According to ML-r²SCAN+rVV10, CaCO3·H2O (P31) has a mass per unit volume of 2.52 g/cm3.

At the ML-DFT (r2SCAN) level, HoRe<sub>2</sub>Ag<sub>6</sub>Rh<sub>2</sub> (Pm-3m, no. 221) (remark: 4f moments left out) shows an E(lowest non-FM order) − E(FM) of -3 meV per magnetic atom.